Machine-learning estimates

crystal; symmetry; theory; remark; result
calcium bromide; P42/mnm; ML-r²SCAN; -; ΔE_f -2.31 eV per atom
MoP(10-10) deposited on GaTe(20-1); -; ML-r²SCAN+rVV10 with HSE06 band edges; this method failed a lab check; n-type SBH 1.34 eV
amorphous Sb19Ge23Te58; -; ML-r²SCAN+rVV10; a learned potential made the glass; density 5.70 g/cm3
Ni(111)/ML GaTe junction; -; ML-r²SCAN+rVV10; -; energy per unit area to separate the interface into unrelaxed slabs 1.14 J/m2